ScZrRu$_4$Ga$_2$ (C2/m) by ML-r²SCAN → elastic constant (C33) 303 GPa
Ca$_2$Hf$_4$TiN$_8$ (P2$_1$) by ML-r²SCAN → elastic constant (C33) 332 GPa